crystal & symmetry & case & functional & remark & IP [eV] \\
\hline
Cd₁₄GeSe₁₆(001) & I-42m & from the bulk band edges & ML-HSE06 hybrid DFT & - & 5.84 \\
TiFe₃O₅(132) & Cmcm & from the bulk band edges & ML-r²SCAN+U & - & 4.36 \\
Lu2Zn3AsO6 & I41/a & (001) surface, from the bulk band edges & ML-r2SCAN meta-GGA & - & 4.43 \\
zirconium(IV) oxide (ZrO₂) & P2₁2₁2₁ & (001) face, from the bulk band edges & ML-HSE06 hybrid DFT & - & 8.82 \\
Ti₃WN₆(010) & Cmc2₁ & from the bulk band edges & ML-HSE06 hybrid DFT & - & 6.76 \\
FrNaMoSe4·2H2O & P212121 & (101) surface, from the bulk band edges & ML-HSE06 hybrid DFT & - & 5.37 \\
Mg₄HgS₅(100) & I-4 & from the bulk band edges & ML-r2SCAN meta-GGA & - & 6.77 \\
CrTaF₆(001) & I4/mmm & from the bulk band edges & ML-HSE06 hybrid DFT & - & 5.19 \\
TeO2 & Pbca & (021) surface, from the bulk band edges & ML-r2SCAN meta-GGA & - & 5.80 \\
Dy₄B₄O₁₁Br₂(110) & C2/c & from the bulk band edges & ML-r2SCAN meta-GGA & 4f levels left out & 7.29 \\
SnO & Cmc21 & (010) surface, from the bulk band edges & ML-r²SCAN+rVV10 & - & 5.12 \\
RuNb3(PO4)6 & R3 & (11-20) surface, from the bulk band edges & ML-HSE06 hybrid DFT & - & 8.69 \\
Dy2CuGe4O12 & P-1 & (211) surface, from the bulk band edges & ML-r2SCAN meta-GGA & 4f levels left out & 7.18 \\
BaNiO3 & P63/mmc & (20-21) surface, from the bulk band edges & ML-r²SCAN+U & - & 5.76 \\
C₁₈H₂₀N₄(10-3) & P-1 & from the bulk band edges & ML-HSE06 hybrid DFT & - & 5.74 \\
yttrium sesquioxide (Y₂O₃) & P-3m1 & (0001) face, from the bulk band edges & ML-HSE06 hybrid DFT & - & 7.15 \\
CsCN & Pmmn & (010) surface, from the bulk band edges & ML-HSE06 hybrid DFT & - & 6.95 \\
Te₃W₂Se₇S₃(0001) & P6₃/mmc & from the bulk band edges & ML-r²SCAN+rVV10 & - & 5.01 \\
NiGaO(BO₃) & Ccc2 & (110) face, from the bulk band edges & ML-r2SCAN meta-GGA & - & 6.48 \\
K₅YbMo₄O₁₆(20-21) & P321 & from the bulk band edges & ML-r2SCAN meta-GGA & - & 6.33 \\
Ca3ZnO4 & Cmmm & (241) surface, from the bulk band edges & ML-HSE06 hybrid DFT & - & 5.18 \\
Mg2GeO4 & Imma & (010) surface, from the bulk band edges & ML-r2SCAN meta-GGA & - & 6.36 \\
CsPbVSe4 & P-1 & (001) surface, from the bulk band edges & ML-r²SCAN+rVV10 & - & 4.92 \\
Cs₃Cu₅F₁₃(010) & Fmm2 & from the bulk band edges & ML-r2SCAN meta-GGA & - & 5.34 \\